Predictions of a model fitted to DFT for materials that may not exist:

Calculations on Al₃Ga₂ in I4/mmm with ML-r²SCAN yield a plasma frequency of 9.91 eV.

Calculations on Caᵢ migration in CaO in Fm3̄m (ion charge: 2, path: the easiest) with ML-HSE06 on a learned potential's paths yield a migration barrier of 0.76 eV.